Machine-learned estimates follow: all values approximate what the named method would give, and none is a calculation or measurement. Some random noise has been added.

The film-substrate work of separation (including relaxation, with the impurity remaining on the surface where it is more stable) for Sn(100) on LiF(001) with 11.3 atoms of chlorine per square nanometre between them (remark: not checked against measurements), according to estimated DFT-r2SCAN, is 0.01 J/m2.
Estimated interfacial work of separation (both surfaces relaxed, impurity retained by the one that binds it more strongly) for NiAl(110)/WB(112) with 1.2e15 chlorine atoms per square centimetre between film and substrate (remark: this method has passed no lab check, and failed one on pairs that react) (estimated r2SCAN+rVV10): about 1.2 J/m2.
The predicted segregation energy (dopant energy at the best interface site minus that inside the semiconductor) for the Be_Ge substitutional defect located at the Ge(100)/Sc3Si5 boundary (remark: an idealized interface), using estimated DFT-r2SCAN, is about -1.16 eV.
Modelling one boron atom in place of a host Si atom placed at the Y2C-on-Si(100) interface (remark: an idealized interface) with estimated DFT-r2SCAN, one finds that the segregation energy is -0.78 eV.
Here the segregation energy (final minus initial energy as the dopant leaves the semiconductor interior for the best interface site) for tin at a site normally held by Si at the junction of V and SiGe(110) (remark: an idealized interface) is given by estimated DFT-r2SCAN as about -0.1 eV.
Turning to boron on the Si sublattice at the plane of contact between RhSi (FeSi type) and SiGe(110) (remark: an idealized interface), the estimated DFT-r2SCAN best-site segregation energy (interface minus semiconductor interior) amounts to about -0.5 eV.
The estimated DFT-r2SCAN number for the segregation energy (best interface site versus semiconductor bulk, negative values favour pile-up) of YC2 on Ge(111) with one tantalum atom in an interstitial position at the interface (remark: an idealized interface) is -2.3 eV.
The entry for Tl(0001) on MoSi2(001) with 8.8 atoms of oxygen per square nanometre trapped beneath the film (remark: this method has passed no lab check, and failed one on pairs that react) records the estimated r2SCAN+rVV10 work of separation (relaxed, with the impurity staying on whichever surface gives the lower energy) as about 1.64 J/m2.
Property: complex binding energy (isolated defects minus complex) for neutral pair from neutral constituents; system: a complex of Si-site Na and Cr at an interstitial site (Na_Si–Cr_i) in zinc-blende Si0.5Ge0.5 (F-43m, an ordered alloy); estimated DFT-HSE06 value: about 2.49 eV.
The predicted solute segregation energy (energy with the dopant at its preferred interface site less that with it in the semiconductor) for the palladium interstitial at the Ge(111) face beneath a layer of CuSe2 (remark: an idealized interface), using estimated DFT-r2SCAN, is -0.99 eV.
The estimated DFT-r2SCAN interfacial work of separation (both surfaces relaxed, impurity retained by the one that binds it more strongly) for the Ir(111)/Na2O(111) boundary decorated with phosphorus at 3/4 monolayer coverage (remark: not checked against measurements) is 0.8 J/m2.
Within estimated DFT-r2SCAN, the work of separation (relaxed separated slabs minus the joined interface, per unit area, with the impurity on its preferred side) for the RuAl(110)-on-W-terminated WC(0001) interface carrying silicon at a coverage of 0.62 ML (remark: not checked against measurements) comes to 4.0 J/m2.
Checked the estimated DFT-r2SCAN interfacial segregation energy (energy at the preferred interface site, taking the semiconductor interior as zero) for an interface between Zr2Si and SiGe(110) containing a single tellurium atom replacing Si (remark: an idealized interface) and got -2.44 eV.
